{"formula": "Nb2O5", "sg": "Pbam", "xc": "ML-r2SCAN", "elastic tensor component C66 [GPa]": 27}
{"formula": "Mg₆Ge₂Si", "sg": "Immm", "case": "absolute temperature 300 K", "xc": "ML-r2SCAN", "phonon thermal conductivity κ_ph in grains of size 100 nm [W/m-K]": 5}
{"formula": "K₂NdBr₅", "sg": "Pnma", "xc": "ML-r2SCAN+rVV10 shifted to the HSE06 gap", "direct absorption onset at α = 10 μm⁻¹ [eV]": 5.5}
{"formula": "WGd3", "sg": "P63/mmc", "xc": "ML-r2SCAN", "vibrational Helmholtz energy A_vib at 200 K [meV atom⁻¹]": -23}
{"formula": "Rb₃Bi₂Cl₉", "sg": "P-3m1", "xc": "ML-r2SCAN and r2SCAN+rVV10", "frequency of the highest polar LO mode [1/cm]": 285}
{"formula": "Ba₂CaGa₂O₆", "sg": "I4/mmm", "xc": "ML-DD-r2SCANH with spin-orbit coupling", "DD-r²SCANH direct–fundamental gap difference E_g,dir − E_g [eV]": 0.31}
{"formula": "K₃TaSe₃S", "sg": "P2/m", "xc": "ML-r2SCAN+rVV10", "cohesive energy including spin-orbit coupling [eV/atom]": 4.0}
{"formula": "Zr₅TiPd₄", "sg": "P4/mmm", "xc": "ML-r2SCAN", "Im ε_inter at ħω = 0.75 eV": 65}
{"formula": "Sc₅Ti₃Zn₄Co₂Pd₂", "sg": "Cmmm", "xc": "ML-r2SCAN", "minimum principal-axis bare plasma energy ħω_p,min [eV]": 1.9}
{"formula": "Fr₇CsOs₈F₄₈", "sg": "R-3m", "xc": "ML-r2SCAN shifted to the HSE06 gap", "ordinary-ray index of refraction at a wavelength of 589 nm": 1.6}
{"formula": "AgZn₂ScSe₄(001)", "sg": "I-42m", "xc": "ML-r2SCAN", "predicted energy gap at the surface [eV]": 1.7}
{"formula": "MgCaSnO₄", "sg": "Imma", "xc": "ML-HSE06", "net magnetic moment μ [Bohr magnetons per atom]": 0.00}